Surrogate-model predictions

At the estimated r²SCAN+rVV10 level, TiN(001) on HfGeO4(001) (scheelite structure) (remark: this method failed a lab check: a work of adhesion's change between two substrates) shows a work of separation of 1.31 J/m2.